Estimates for ideal, clean interfaces

At the ML-estimated r2SCAN+rVV10 level, a TaN (10-10) [P-62m]/cubic CsCl (110) junction (remark: this method failed a lab check: work of separation) shows a work of separation of 0.93 J m-2.